formula	symmetry	functional	estimated energy gap [eV]
La2CrTe6	C2/c	ML-GW (G0W0@r2SCAN)	0.5
ordered Cr2Te0.5S2.5	C2	ML-HSE06	0.6
Tl3SnBi3O10	R-3	ML-HSE06	1.8
Ga3SbAs2	C2221	ML-HSE06	1.1
YCeO2	R-3m	ML-HSE06	0.0
Cs2BaNp2O7	I4/mmm	ML-HSE06	2.7
Pd4OS3	P-4m2	ML-GW (G0W0@HSE06)	0.9
LiSc2O2N	R3m	ML-HSE06	3.5
SrGa2Br8	P-6	ML-HSE06	4.4
Sr9HgO10	Cmmm	ML-HSE06	3.0
GaAsHBr	Pmn21	ML-HSE06	2.4
Sc11Nb3O24	P1	ML-HSE06	4.8
K2Rh2PoO6	C2/m	ML-HSE06	3.0
Pu2TiAs2PbO13	C2/c	ML-HSE06	2.9
Sn2H21Pt2C19IO13	P21	ML-HSE06	2.9
Mg2NiN2	I4/mmm	ML-HSE06	1.8
C28H26O4S4	P-1	ML-HSE06	2.1
La2HfSe5	Pnma	ML-HSE06	1.5
Ba2ZnO3	P4/mmm	ML-HSE06	2.2
Hf6Ti9Nb2V3N20	Cmmm	ML-HSE06	0.0
MgGaO(BO3)	Pnma	ML-HSE06	5.7
GaP3N6	Pna21	ML-HSE06	5.0
Cu2HgO4	P-1	ML-GW (G0W0@r2SCAN)	1.0
Sr2Mo2WO8	Pm	ML-HSE06	1.1
Ra3Sc2O5Cl2	I4/mmm	ML-HSE06+D3	5.3
Li2Ca2ZnW3O13	P-1	ML-HSE06	5.3
U3Zr5N8	R-3m	ML-HSE06	0.0
InSbO4	Pbcn	ML-DD-r2SCANH with spin-orbit coupling	3.9
CaTh2Mg5S10	R3m	ML-HSE06	3.1
Y3Te4	I4/mmm	ML-HSE06	0.0
NaBi2Pb3S3Cl9	P2/m	ML-HSE06	2.7
ZnGa4Al2	P21/m	ML-HSE06	0.0